formula & theory & band offset VBM(CaCN₂) − VBM(MgAl₂Se₄) [eV] \\
\hline
rhombohedral CaCN₂(011̄2) deposited on rhombohedral MgAl₂Se₄(0001), lattice match 2 & ML-r²SCAN+rVV10 with HSE06 band edges & -0.01 \\